Within ML-DFT (r2SCAN), TaAl₃Si₃Pt₂ (P2/m, No. 10) is found to have a volume of 15.8 Å³ per atom.

a LaPa₂VGeO₁₀(011) slab (P1̄, No. 2) (from the bulk band edges) was studied in ML-DFT (r2SCAN), where its electron affinity equals 3.67 eV.

Zn₃Ga₂Ge₄Pt₆Au (P1, No. 1) was studied in ML-DFT (r2SCAN), where its highest plasma frequency equals 4.76 eV.

Within ML-r2SCAN+rVV10, platinum(100) grown on CaMg₂As₂(0001) is found to have an interface dipole of 2.75 eV.

Within ML-DFT (r2SCAN), intermetallic Zr₂Ta₃Fe (R3̄m, No. 166) is found to have a resistivity times mean free path along best axis of 14.6 ×10⁻¹⁶ Ω m².

CaMo2Si2N (P4/mmm) was studied in ML-DFT (r2SCAN), where its cohesive energy equals 5.17 eV/atom.

Within ML-DFT (r2SCAN), lanthanum copper antimonide (LaCuSb) (P6̄m2, No. 187) is found to have a states at Fermi level of 0.61 per eV per atom.

Within ML-DFT (r2SCAN), ZnZr₄N₂Se (P6̄m2, No. 187) is found to have a hydrostatic bulk modulus of 150 GPa.

RhTh3Te2 (P4/mmm) was studied in ML-DFT (r2SCAN), where its interband ε2 (2 eV) equals 8.4.

intermetallic MgLiSn₂ (Fm3̄m, No. 225) was studied in ML-DFT (r2SCAN), where its cohesive energy equals 2.58 eV/atom.

Within ML-DFT (r2SCAN), intermetallic Sr₃ScGa₄ (Pmmn, No. 59) is found to have a permittivity at 633 nm (ε2) of 18.3.

Within ML-DFT (r2SCAN), YSr2In (Cmcm) is found to have a reflectance (633 nm) of 55.7 %.